Values estimated by a neural network for possibly hypothetical materials (not simulated directly):

According to ML-r2SCAN meta-GGA, Zn$_{2}$NdSbO$_{6}$ (space group P2$_{1}$/c) (temperature: 300) has a mean lattice thermal conductivity with one isotope of each element at 300 K by the Boltzmann equation in r2SCAN of 2.44 W/(m K). At the ML-r2SCAN meta-GGA level, the Ca-Pt-Ga compound CaPtGa$_{2}$ (space group Cmcm) shows a plasma energy in r2SCAN of 5.07 eV. According to ML-r2SCAN with hybrid band edges, the amorphous NbN$_{0.45}$O$_{1.82}$/1L-MoSe$_{2}$ insulator-semiconductor interface (remark: a learned potential made the glass; this method failed a lab check) has an electron barrier of -0.28 eV. According to ML-r2SCAN meta-GGA, SrMo$_{2}$O$_{5}$(SeO$_{3}$)$_{2}$ (space group Cmc2$_{1}$) has an electron effective mass of 3.9 m_e. At the ML-r2SCAN meta-GGA level, the chromium rhodium nitride Cr$_{2}$RhN (space group C2/c) shows a shear modulus of 112 GPa. At the ML-r2SCAN meta-GGA level, AuSn on top of H-terminated diamond (110) shows an interface energy of -0.35 J/m². According to ML-r2SCAN with HSE06 band edges, an oxygen-site vacancy in K$_{3}$VO$_{3}$Te (space group P2$_{1}$/m) (remark: further charges may be stable) has a transition level above valence band (+1/0) of 1.40 eV. According to ML-r2SCAN+rVV10, PdO$_{2}$ in bilayer form (remark: this method failed a lab check) has a work of separation of 0.384 J/m². According to ML-r2SCAN meta-GGA, the magnesium ruthenium oxide MgRuO$_{4}$ (space group I4/m) has a predicted band gap of 0.63 eV. According to ML-r2SCAN+U and HSE06, MnFe2MoO6 (space group C2/c) has a static dielectric constant of 16.1. According to ML-HSE06 hybrid DFT, AlCoCuO4 (space group #4) has an electronic permittivity of 4.57. At the ML-HSE06 hybrid DFT level, an oxygen-site vacancy in lanthanum niobium molybdenum oxide La$_{3}$NbMo$_{2}$O$_{12}$ (space group P2$_{1}$/c) (remark: further charges may be stable) shows a transition level above valence band (0/-1) of 1.87 eV. At the ML-r2SCAN meta-GGA level, Zn8Si18O41(BO3)2 (space group C2) shows an electronic permittivity of 2.40. According to ML-r2SCAN+rVV10 with HSE06 band edges, a cerium dopant on a bismuth site in Bi$_{2}$Te$_{2}$S (space group R-3m) (growth conditions most conducive to defect formation) (remark: further charges may be stable) has a formation energy with Fermi level in mid gap of 0.91 eV. According to ML-r2SCAN+rVV10, a vanadium (110)/tantalum hemicarbide (01−11) stack (remark: this method failed a lab check) has a work of separation of 4.73 J/m². At the ML-r2SCAN+rVV10 level, AgBiAs$_{2}$Te$_{6}$ in bilayer form (remark: this method failed a lab check) shows a work of separation of 0.347 J/m². At the ML-r2SCAN+rVV10 level, Na4SrWO6 (space group Fdd2) shows a shear modulus of 46.2 GPa. At the ML-HSE06 with spin–orbit coupling level, the junction between CdTe$_{0.75}$S$_{0.25}$ and Mg$_{0.5625}$Cd$_{0.4375}$Te, pseudomorphic on CdTe(110) (remark: this method failed a lab check) shows an electron barrier from the first layer into the second of 0.89 eV. According to ML-r2SCAN+rVV10, the scandium gallium arsenide Sc$_{5}$Ga$_{2}$As (space group Amm2) has a shear modulus of 55 GPa. According to ML-r2SCAN+rVV10 with HSE06 band edges, the cubic calcium (111)/rhombohedral cadmium cyanamide (01-12) contact (remark: this method failed a lab check) has an electron barrier of 1.27 eV. According to ML-r2SCAN+rVV10 with HSE06 band edges, an osmium (0001) contact to 1L-α-In$_{2}$Se$_{3}$ (octahedral indium down) (remark: this method failed a lab check) has an electron barrier of -0.21 eV. According to ML-HSE06 hybrid DFT, the (01-11) surface of BaBePH (space group P3m1) (from the bulk band edges) has an ionization potential of 4.14 eV. According to ML-r2SCAN meta-GGA, glassy Ni$_{0.86}$Al$_{0.04}$B$_{0.1}$ (remark: a learned potential made the glass; the modulus is about 15% above a fully relaxed glass's) has a Young's modulus of 126 GPa. According to ML-G0W0 with spin-orbit coupling, AlBO3 (space group R-3c) has a predicted band gap of 9.67 eV. At the ML-r2SCAN with hybrid band edges level, the amorphous B$_{0.6}$Y$_{0.4}$O$_{1.5}$/gallium phosphide insulator-semiconductor interface (remark: a learned potential made the glass; this method failed a lab check) shows an electron barrier of 2.39 eV. At the ML-r2SCAN with hybrid band edges level, the amorphous HoN$_{0.39}$O$_{0.91}$/4H-SiC insulator-semiconductor interface (remark: a learned potential made the glass; this method failed a lab check; 4f levels left out) shows an electron barrier of -0.41 eV. At the ML model of the study of a defect (r2SCAN, against HSE06's band edges, with one trapped carrier's self-interaction removed) level, Na on Mg's site in Mg2SiO4 (space group Imma) (remark: further charges may be stable) shows a defect's formation energy in mid-gap, under the growth that favours it of 0.27 eV. At the ML-HSE06 hybrid DFT level, the strontium iridium tantalum oxide Sr$_{2}$IrTaO$_{6}$ (space group P6$_{3}$/mmc) shows a predicted band gap of 3.34 eV. At the ML-r2SCAN+U level, In$_{4}$Ga$_{2}$Cu$_{3}$Te$_{3}$O$_{24}$ (space group Cmmm) (remark: without LO-TO splitting) shows a highest zone-center phonon of 785 cm-1. According to ML-r2SCAN meta-GGA, Ti2Nb4Mo3 (space group P-3m1) has a formation energy of -0.05 eV/atom. According to ML-HSE06 hybrid DFT, the (110) surface plane of yttrium palladium oxide Y$_{2}$PdO$_{4}$ (space group P4/ncc) (from the bulk band edges) has an ionization potential of 4.66 eV. According to ML-r2SCAN+rVV10 with HSE06 band edges, P-3m1 PtTe2(0001) on F-43m GaAs(110) (remark: this method failed a lab check) has an electron barrier of 0.76 eV.